Estimated by a model fitted to DFT

Compound & Theory & Remark & Interfacial work of separation [J/m2] \\
\hline
InBi(001)/InTe(100) interface & surrogate r²SCAN+rVV10 & - & 0.4 \\
PrMg(100)/NdGa$_{2}$(10$\bar{1}$2) interface & surrogate r²SCAN+rVV10 & - & 2.3 \\
NbAs(001)/BaMoO$_{3}$(100) interface & surrogate r²SCAN+rVV10 & - & 2.9 \\
Nb$_{3}$Se$_{4}$(10$\bar{1}$0)/HfSiS(001) interface & surrogate r²SCAN+rVV10 & - & 1 \\
P63/mmc Tm(10-11) on Fd-3m NdMg2(110) & surrogate r²SCAN+rVV10 & - & 2.1 \\
Pnma SrCaSi(100) on P42/mnm MgTa2O6(100) & surrogate r²SCAN+rVV10 & - & 1.1 \\
HoHg(111)/YCo$_{5}$(11$\bar{2}$1) interface & surrogate r²SCAN+rVV10 & - & 3.2 \\
ZrPtGe(001)/Ge(111) interface & surrogate r²SCAN+rVV10 & this method failed a lab check: work of separation & 2.5 \\
Nb$_{3}$B$_{4}$(001)/TmIn$_{3}$(110) interface & surrogate r²SCAN+rVV10 & - & 3.1 \\
Pd$_{4}$Se(110)/Nb$_{2}$Se(100) interface & surrogate r²SCAN+rVV10 & - & 2.7 \\
P-3m1 CaI2(0001) on Fm-3m Rb2PtCl6(111) & surrogate r²SCAN+rVV10 & - & 0.2 \\
UO$_{3}$(100)/BaMoO$_{4}$(001) interface & surrogate r²SCAN+rVV10 & - & 1 \\
Pnma PtGe(101) on Pbcn Mo2C(101) & surrogate r²SCAN+rVV10 & - & 3.4 \\
P42/mnm CrO2(110) on P63/mmc Co(10-10) & surrogate r²SCAN+rVV10 & - & 1.8 \\
MoSi$_{2}$(101)/Al(100) interface & surrogate r²SCAN+rVV10 & - & 2.5 \\
Mo$_{2}$N(101)/ε-GaSe(0001) interface & surrogate r²SCAN+rVV10 & this method failed a lab check: work of separation & 1.3 \\
YbIn(110)/Ta(100) interface & surrogate r²SCAN+rVV10 & - & 2.7 \\
Im-3m Mo(110) on Cmc21 Zn2PN3(100) & surrogate r²SCAN+rVV10 & this method failed a lab check: work of separation & 2.2 \\
β-W(100)/Pb(110) interface & surrogate r²SCAN+rVV10 & - & 2.6 \\
Ti$_{2}$N(110)/LaMg(100) interface & surrogate r²SCAN+rVV10 & - & 2.2 \\
Pm-3m NdZn(111) on P-421m BaTe3(100) & surrogate r²SCAN+rVV10 & this method failed a lab check: work of separation & 2.2 \\
BaMg$_{2}$P$_{2}$(10$\bar{1}$1)/SrMg$_{2}$N$_{2}$(10$\bar{1}$1) interface & surrogate r²SCAN+rVV10 & - & 0.9 \\
ScSi(001)/Ti$_{5}$Si$_{4}$(001) interface & surrogate r²SCAN+rVV10 & - & 2.7 \\
R32 Ni3S2(01-12) on P6/mmm LaCu2(10-11) & surrogate r²SCAN+rVV10 & - & 2.8 \\
P4/nmm HfSiS(001) on P63/mmc Ta2GaC(0001) & surrogate r²SCAN+rVV10 & - & 2.4 \\
Immm Rb2PtS2(011) on P63/mmc Zr2N2S(0001) & surrogate r²SCAN+rVV10 & - & 0.5 \\
Pt$_{3}$Te$_{4}$(0001)/BeS(111)A interface & surrogate r²SCAN+rVV10 & this method failed a lab check: work of separation & 0.4 \\
Co$_{2}$MnGa(110)/NbAu$_{2}$(11$\bar{2}$0) interface & surrogate r²SCAN+rVV10 & - & 4 \\
I4/mcm Mo5Si3(100) on I4/mmm In(110) & surrogate r²SCAN+rVV10 & - & 2.6 \\
P63/mcm Nb5N6(0001) on P63/mmc V2GaC(0001) & surrogate r²SCAN+rVV10 & - & 2.4 \\
In(101)/YGe(001) interface & surrogate r²SCAN+rVV10 & - & 1.4 \\
MoSe$_{2}$(0001)/Cu$_{2}$HgGeS$_{4}$(001) interface & surrogate r²SCAN+rVV10 & - & 0.3 \\